formula	theory	shortest nearest-neighbour distance across the interface [Å]
Co(0001) [P63/mmc] grown on SrGa2Te4(010) [Cccm]	ML-r2SCAN+rVV10	2.59
NiMnSb(100) [F-43m] grown on Ni3Sn4(001) [C2/m]	ML-r2SCAN+rVV10	2.43